Properties predicted by machine learning for real and hypothetical materials

A neutral missing radium atom in Ra$_3$B$_2$As$_4$ (Pnnm) (Ra-rich conditions) was studied in ML-r2SCAN+rVV10, where its ΔE$_f$ equals 4.50 eV.